Estimated by a model fitted to DFT

ThNi₂(0001) (P6/mmm)/GaN(111)A (F4̄3m) stack by estimated r2SCAN+rVV10 (remark: this method failed a lab check: work of separation) => work of separation 4.2 J/m²